A fitted model's guesses:

non-crystalline As26Te74 (at.%) by ML-DFT-HSE06 (remark: a learned potential made the glass) -> estimated electronic band gap ignoring tail states 1.2 eV
bilayer CrNCl3 by ML-r2SCAN+rVV10 (remark: this method failed a lab check) -> work of separation 0.16 J/m²
GaZnAsS (#25) by ML-DFT-r2SCAN -> ΔEf -0.6 eV atom⁻¹
magnesium niobium oxide Mg2Nb2O7 (#12), (0 1 0) surface plane, from the bulk band edges by ML-DFT-HSE06 -> VBM depth below vacuum 8.2 eV
non-crystalline SrO–WO3–SiO2 (62 mol% SrO, 30 mol% WO3, 8 mol% SiO2) by ML-DFT-r2SCAN (remark: a learned potential made the glass) -> static dielectric constant 11
Se (#166), sulfur dissolved at low concentration by ML-r2SCAN+rVV10 -> solution energy relative to the elemental solute 0.1 eV
Co3Zn2Sr4S2O16 (#152) by ML-r2SCAN+U -> ΔEf -2.2 eV atom⁻¹
La-Ga-Al compound LaGaAl6 (#123) by ML-DFT-r2SCAN -> estimated E_gap 0.0 eV
BaAu2P4(001)/trigonal La2O3(01-11) heterojunction by ML-r2SCAN+rVV10 with HSE06 band edges -> valence-band edge of BaAu2P4 above that of La2O3 2.2 eV
Co-Ir compound Co5Ir (#123) by ML-DFT-r2SCAN -> shear modulus 107 GPa
tephroite (Mn2SiO4), Si self-interstitial (Si_i) by ML-DD-RSH-CAM (remark: further charges may be stable) -> (+/0) donor level above the valence band 4.5 eV
crystalline HfZrC2–a-Al2O3 interface, interfacial oxygen 7 nm⁻² by ML-DFT-r2SCAN (remark: a learned potential made the glass; this method failed a lab check) -> EWF 4.1 eV
titanium indium carbide Ti4InC2 (#6), neutral vacancy on the Ti sublattice (V_Ti), under titanium-rich conditions by ML-DFT-r2SCAN -> formation energy E_f 3.7 eV
PbNb2O4 (Pnnm), temperature: 300 by ML-DFT-r2SCAN -> isotopically pure average lattice thermal conductivity at 300 K (r2SCAN, BTE) 9 W m-1 K-1
AlxGa1−xAs (x = 0.125)/Si1−xGex (x = 0.75) heterojunction grown on GaAs(001) by ML-HSE06+SOC (remark: this method failed a lab check) -> conduction-band edge of Si0.25Ge0.75 above that of Al0.125Ga0.875As -0.1 eV
Ni(001) on CuAlO2(01−12) (delafossite structure) by ML-r2SCAN+rVV10 with HSE06 band edges -> n-type SBH 1.9 eV